Rough figures, taken from calculations and perturbed at random

formula  space group  system  method  remark  result
GaP  F-43m  N migration by the interstitial mechanism, zinc-blende, charge 0, unpaired electrons: 1  approximate r2SCAN  -  activation energy for migration (in all three dimensions) 1.39 eV
ZnTe  F-43m  Cl_int carrying total charge -1, zinc-blende  approximate HSE06  -  long-range migration barrier (in all three dimensions) 1.3 eV
GeO2  -  Hf_int in the +4 charge state, α-quartz  approximate r2SCAN  -  migration energy (along [0 0 1]) 0.84 eV
Al2O3  -  S_O–V_O pair [+2], θ-phase  approximate r2SCAN  -  migration enthalpy (along [0 1 0]) 1.82 eV
Si2N2O  -  interstitial Ca with charge +2, orthorhombic  approximate r2SCAN  -  migration barrier (along [0 0 1]) 0.81 eV
SiGe  F-43m  migration of interstitial Na, ordered zinc-blende, charge +1  approximate r2SCAN  -  hopping barrier for long-range diffusion (in all three dimensions) 1.43 eV
ZrO2  P42/nmc  +3 state of the N interstitial, tetragonal  approximate r2SCAN  The lowest form's or the saddle's largest moves, in the smaller cell and then in HSE06, add up to over 0.8 Å, so HSE06's value is less sure  migration barrier (in all three dimensions) 1.3 eV
GaSb  F-43m  P migration by the interstitial mechanism, zinc-blende, charge +1  approximate r2SCAN  -  rate-limiting migration barrier (in all three dimensions) 0.42 eV